Estimates from a network trained on simulations for known or invented materials (not simulated directly).

compound & space group & case & functional & remark & (0/+1) CTL above the VBM [eV] \\
\hline
Cu3Ga3Se2Te4 & C2 & substitutional Ru impurity at the Ga site & ML-r2SCAN+rVV10 with HSE06 band edges & further charges may be stable & 0.25 \\
F2NaO2V & P21 & substitutional Cl impurity at the O site & ML-HSE06 & further charges may be stable & 2.25 \\
CuK2P & Cmcm & P vacancy & ML-HSE06 & further charges may be stable & 1.63 \\
AlCs3Ho2O2SSe3 & R3 & substitutional Bi impurity at the S site & ML-HSE06 & further charges may be stable; 4f levels left out & 1.24 \\
As2Ca3In3Mg3SbSi3 & P31m & As vacancy & ML-DD-RSH-CAM & further charges may be stable & 0.58 \\
Al2GeN4Zn & I-42m & N vacancy & ML-DD-RSH-CAM & further charges may be stable & 4.06 \\
Ga(IO3)3 (gallium iodate) & P63 & H interstitial & ML-r2SCAN with HSE06 band edges & further charges may be stable & 3.16 \\
BaGe4In4Mo2O30 & P4/n & substitutional Sr impurity at the O site & ML-HSE06 & further charges may be stable & 2.80 \\
In2TeO6 (indium tellurate) & P321 & substitutional La impurity at the In site & ML-r2SCAN with HSE06 band edges & further charges may be stable & 0.77 \\
BaCa2SSb2Sr & P-1 & Sb-on-Sr antisite & ML-r2SCAN with HSE06 band edges & further charges may be stable & 0.72 \\
BiCuO2 & P21/m & substitutional Ni impurity at the Cu site & ML-HSE06 & further charges may be stable & 0.91 \\
C10H8Cl4O6Pb & C2/c & N on O's site & ML-DD-RSH-CAM & further charges may be stable & 1.52 \\
Ge3KN3 & P21/c & Ge vacancy & ML-r2SCAN with HSE06 band edges & further charges may be stable & 0.64 \\
AsSe2 & C2 & substitutional P impurity at the Se site & ML-r2SCAN+rVV10 with HSE06 band edges & further charges may be stable & 0.40 \\
Be2CdZnS4 & I-42m & interstitial H & ML-HSE06 & further charges may be stable & 2.24 \\
BaNaSeF & P4/nmm & Se vacancy & ML-r2SCAN with HSE06 band edges & further charges may be stable & 2.67 \\